Mn2SiTeF6 [P-1] was studied in ML-r²SCAN+U, where its effective mass of electrons equals 1.08 mₑ.